Estimates, from a fitted model

# ML-estimated formation enthalpy per atom [eV per atom]; ML-estimated Debye temperature Θ_D [kelvins]
SnHg7As4I6 -0.24 120
RbGaO2 -2.1 340
Cs2GdH5 -0.44 190
intermetallic Li0.3Mg0.7 -0.06 410
TiInCo2 -0.35 390
ytterbium tin sulfide (Yb2Sn3S6) -1.2 220
CaCsO9Ta3 -3.1 360
GeBi8O13 -1.4 250
intermetallic InCu -0.07 250
IrAs [Pnma] -0.33 290
F8Ga2Mg -3.2 450
intermetallic MoSn2 -0.05 310
Mg5SnSeS5 -1.4 390
barium cobalt fluoride (Ba4CoF10) -3.8 290
sodium ruthenium bromide (Na2RuBr5) -1.1 140
AlTe2 -0.48 180